Estimates for ideal, clean interfaces

ML-predicted r²SCAN+rVV10 predicts that Ag(100) (Fm-3m) on a KZnF3(110) (Pm-3m) substrate (remark: this method failed a lab check: work of separation) has a work of separation of 0.5 J/m². ML-predicted r²SCAN+rVV10 gives PrH2(110) (Fm-3m) on a ThTe(111) (Pm-3m) substrate a work of separation of 1.5 J/m².